KCrVBr₆ (potassium chromium vanadium bromide) (P-31c) was studied in ML-r2SCAN+U+rVV10, where its mdh* equals 12 m_0.